Estimates for ideal, clean interfaces

the Pb(001)/sinoite-structured Si2N2O(110) interface was studied in ML-predicted r²SCAN+rVV10 (remark: this method failed its lab check), where its work of separation equals 0.82 J/m².